RbSmTaInS6 (P21) was studied in ML-r2SCAN and r2SCAN+rVV10, where its static εr equals 15.6.

Within ML-DFT (r2SCAN), Ba2SrWO6 (C2/m) is found to have a static εr of 27.2.